Estimated by a model fitted to DFT

compound & space group & case & method & remark & result \\
\hline
α-Al2O3 & R-3c & Ba on Al's site next to F on O's site & estimated HSE & shallow levels aren't counted & trap level E$_{t}$ − E$_{v}$ (+/0) 1.18 eV \\
wurtzite ZnO & P63mc & Ta on Zn's site next to Te on O's site & estimated HSE & - & binding energy (Ta$_\text{Zn}^{•}$ + Te$_\text{O}^{×}$ -> (Ta$_\text{Zn}$–Te$_\text{O}$)$^{•}$, energy released on pairing) 0.23 eV \\